Calculated results with some random noise added

monoclinic HfO2, V_Hf-V_O pair / approximate HSE06 (remark: v_Hf–v_O(-4) may not be converged) / depth of the -3/-4 level below the CBM -0.24 eV